At the ML-r2SCAN shifted to the HSE06 gap level, TiLiKO3 [Cmcm] shows a photovoltaic efficiency limit of a 0.5 μm film from direct optical transitions of 0 %.